Wherever a method is named below, the value is a machine-learned estimate of what it would give, not a calculation or measurement. Some random noise has been added.

Applied to a pair of adjacent defects in SiGe comprising one Li atom in an interstitial position and one O atom in an interstitial position, surrogate HSE06 gives the neutral complex binding energy as 1.2 eV.
This section concerns silicon containing Ta at an interstitial site attached to a complex of one vacancy and four P on adjoining lattice sites, whose incremental binding energy (separate cluster and interstitial minus the combined complex, all neutral) in surrogate HSE06 is 1.70 eV.
Evaluating the pair binding strength (energy by which the neutral pair lies below its separate neutral constituents) for one Al atom in place of a host Ge atom immediately neighbouring Sc on the Si sublattice in SiGe (F-43m) with surrogate HSE06 gives about 0.2 eV.
Method: surrogate HSE06; property: capture energy (drop in energy on adding one neutral interstitial to the neutral cluster); structure: an interstitial Cr atom attached to a cluster of three Bi substituted next to a vacancy in germanium; value: 1.30 eV.
We consider an extra F atom between lattice sites directly beside P on the Ge sublattice in SiGe (F-43m), for which the surrogate HSE06 pair binding energy (neutral charge states, negative if unbound) is 1.5 eV.
System: one vanadium atom in an interstitial position bound to a vacant site bordered by four Al in substitutional positions in Si (Fd-3m); functional: surrogate HSE06; interstitial trapping energy (energy before capture minus energy after, neutral charge states throughout): 1.9 eV.
Our surrogate HSE06 estimate of the pair stabilization energy (energy saved by combining two neutral defects into a neutral complex) for substitutional Sn on the Si site next to Fe substituting for Ge in SiGe, ordered as zinc blende (the real alloy is random) is -0.1 eV.
The table lists the surrogate HSE06 incremental binding energy (separate cluster and interstitial minus the combined complex, all neutral) for the complex formed when interstitial Mo joins the dopant-decorated vacancy Sb2V in Si (Fd-3m) as 2.42 eV.
For the Mo interstitial directly beside a single Ni atom replacing Ge in Ge, we find the surrogate HSE06 binding energy (drop in energy from two distant neutral defects to one neutral pair) to be about 1.9 eV.
Note that the surrogate HSE06 overall cluster binding energy (all species neutral, positive when more stable than the fully separated parts) for a vacancy with one S and three Se on neighbouring lattice sites in Ge (Fd-3m) is about 8.5 eV.
With exchange and correlation described by surrogate HSE06, the pairwise binding energy for a defect pair in SiGe (F-43m) with Ca at a site normally held by Si next to the Ag-on-Si substitution (remark: all defects neutral) is 1.05 eV.
The table lists the surrogate HSE06 neutral-pair binding energy for Pd on the Si sublattice and C substituting for Si side by side in silicon as 0.35 eV.
This section concerns the Sc_i defect in the first coordination shell of Ni substituting for Si in silicon, whose neutral binding energy (referenced to the two isolated neutral defects, positive if pairing is favoured) in surrogate HSE06 is about 2.2 eV.
Result for Si containing a substitutional Sr atom and Au on the Si sublattice as nearest neighbours, surrogate HSE06 level, pair binding energy (neutral charge states, negative if unbound): about 1.5 eV.
